compound	space group	system	theory	remark	result
(011) triclinic ZnNbCl₆ surface	P1̄	from the bulk band edges	ML-HSE	-	valence band maximum below the vacuum level 7.06 eV
tetragonal Ag₄BaBr₆	I4̄2m	-	ML-r²SCAN+rVV10	-	bulk modulus B_0 28.3 GPa
junction between KSb₀.₇₅Ta₀.₂₅O₃ and LaSc₀.₅Al₀.₅O₃, strained to LaAlO₃ (001)	-	-	an ML model of a dielectric-dependent hybrid+SOC	this method failed a lab check	conduction band offset ΔE_c (positive if lower in KTa₀.₂₅Sb₀.₇₅O₃) 3.11 eV
rhombohedral TmKSe₂	R3̄m	-	ML-r²SCAN+rVV10	-	conduction-band effective mass 0.50 m_0
MnP-type PtSi (111)/CuPd (110) interface	-	-	ML-r²SCAN+rVV10	this method failed a lab check	work of separation (WoS) 3.18 J/m2
BaCaO2	Pnma	N on O's site	ML-r²SCAN with HSE06 band edges	further charges may be stable	charge-state transition level (0/-) referenced to the VBM 2.20 eV
(110) monoclinic HfBaH₆ surface	P2/c	-	ML-r²SCAN	-	γ_surf 0.36 J/m2
Cmmm BiTi8O7(010) on Fm-3m LiI(111)	-	-	ML-r²SCAN+rVV10 with HSE06 band edges	this method failed a lab check	n-type SBH 2.32 eV
crystalline V₃Mo/amorphous HfO₂ interface	-	-	ML-r²SCAN	a learned potential made the glass	unrelaxed W_sep 3.41 J/m2
hexagonal Rh₂Ba₄O₇	P6₃/mmc	neutral vacancy on the O sublattice (V_O), in the oxygen-rich limit	ML-r²SCAN	-	formation energy 3.36 eV
rhombohedral H₂₄C₇S₆N₇O₆	R3̄	-	ML-r²SCAN	-	ΔH_f -0.39 eV/atom
amorphous Nb58Si32Al10 oxynitride with 50% N	-	-	ML-r²SCAN	a learned potential made the glass	ε_s 19.0
Si0.75Ge0.25/Si0.5Ge0.5 on Ge0.9Sn0.1(001)	-	-	ML-HSE06+SOC	this method failed a lab check	valence band offset ΔE_v (positive if lower in Si₀.₅Ge₀.₅) -0.11 eV
orthorhombic Mg₂NaRb₂H₇	Pbcm	-	ML-r²SCAN	-	G-modulus 18.5 GPa
Y10Ga20Ir2Rh3Au5	P-3m1	-	ML-r²SCAN	-	bare plasma frequency ω_pl 2.94 eV
orthorhombic V₁₆Ti₃TaGe₁₂	Cmce	-	ML-r²SCAN	-	bulk modulus B_0 166 GPa